Estimated by a model fitted to DFT

Crystal	Functional	W_sep [J m⁻²]
cadmium selenide (101̄0) (P6₃mc) with a NdCuS₂ (001) (P2₁/c) overlayer	ML-r2SCAN+rVV10	0.64